Surrogate-model predictions

ML-predicted r2SCAN+rVV10 predicts that the ScB<sub>2</sub>(10-11)/Cu<sub>3</sub>VS<sub>4</sub>(110) interface (remark: this method failed a lab check: work of separation) has a work of separation of 1.92 J/m².
ML-predicted r2SCAN+rVV10 gives the PbSe(100)/Ba<sub>2</sub>ZnN<sub>2</sub>(101) interface a work of separation of 0.74 J/m².
ML-predicted r2SCAN+rVV10 gives the VH<sub>2</sub>(110)/MgGeP<sub>2</sub>(001) interface (remark: this method failed a lab check: work of separation) a work of separation of 1.73 J/m².
ML-predicted r2SCAN+rVV10 gives the Cd(0001)/NdAlO<sub>3</sub>(10-11) interface (remark: this method failed a lab check: work of separation) a work of separation of 0.61 J/m².